Machine-learning estimates, not calculations

estimated HSE run on diamond-cubic C, vacancy-assisted diffusion of substitutional Cu on C sites, neutral charge state finished: migration barrier = 6.82 eV
ML-estimated r²SCAN run on θ-Al2O3, I hopping between interstitial positions, 1- charge state finished: migration barrier = 1.01 eV
ML-HSE run on zinc blende ZnTe, vacancy-assisted diffusion of substitutional Mg on Zn sites, 2- charge state finished: migration barrier = 1.29 eV
ML-estimated r²SCAN run on TiO2 (space group P42/mnm), Ta migration by the interstitial mechanism, rutile, charge +5 finished: migration barrier = 1.36 eV
surrogate HSE run on α-quartz GeO2, B hopping between interstitial positions, 1+ charge state finished: migration barrier = 1.72 eV
surrogate r²SCAN run on fcc Ir, vacancy-assisted diffusion of substitutional In on Ir sites finished: migration barrier = 2.69 eV
ML-predicted r²SCAN run on SnO2 (space group P42/mnm), Y migration by the vacancy mechanism, rutile, on Sn's site, paired with a vacancy of Sn, charge -5 finished: migration barrier = 2.78 eV
ML-HSE run on GaAs (space group F-43m), Br migration by the interstitial mechanism, zinc-blende, charge +3 finished: migration barrier = 1.66 eV